Surrogate-model predictions

Cmcm FeAl6(001) on R-3c Ga2O3(10-11) by ML-predicted r2SCAN+rVV10 (remark: this method failed a lab check: work of separation) => W_sep 2.73 J/m^2
cubic CoAl (110) on a hexagonal TaSi2 (0001) substrate by ML-predicted r2SCAN+rVV10 => W_sep 4.19 J/m^2
Cmcm ZrSi2(010) on Pnma TcP3(100) by ML-predicted r2SCAN+rVV10 (remark: this method failed a lab check: work of separation) => W_sep 2.88 J/m^2
orthorhombic BaPd (010) on a hexagonal AuSn (0001) substrate by ML-predicted r2SCAN+rVV10 => W_sep 2.08 J/m^2